Machine-learning estimates, not calculations

When a cubic NdSe(100)/tetragonal W₂B(101) stack is calculated with ML-estimated r2SCAN+rVV10, the work of separation per unit area is 2.32 J/m².